A fitted model's guesses for known or invented materials:

* CaTi0.75Zr0.25O3/Ca0.5Pb0.5Hf0.5Ti0.5O3, coherently strained to (001)-oriented SrTiO3: an ML model of a dielectric-dependent hybrid + SOC (remark: this method failed a lab check) valence band offset of CaZr0.25Ti0.75O3 with respect to Ca0.5Pb0.5Hf0.5Ti0.5O3 -1.4 eV
* La0.5Y0.5Al0.25Sc0.75O3/KTa0.25Nb0.75O3 on LaIn0.5Lu0.5O3(001): an ML model of a dielectric-dependent hybrid + SOC (remark: this method failed a lab check) valence band offset of La0.5Y0.5Al0.25Sc0.75O3 with respect to KTa0.25Nb0.75O3 -0.3 eV
* PbTiO3/LaGaO3, coherently strained to (001)-oriented NaNbO3: an ML model of a dielectric-dependent hybrid + SOC (remark: this method failed a lab check) valence band offset of PbTiO3 with respect to LaGaO3 1.3 eV
* β-Ga2O3/β-Al0.75In0.5Ga0.75O3, coherently strained to (−201)-oriented β-Al0.25In0.25Ga1.5O3: an ML model of a dielectric-dependent hybrid + SOC (remark: this method failed a lab check) valence band offset of β-Ga2O3 with respect to β-Al0.75In0.5Ga0.75O3 -0.2 eV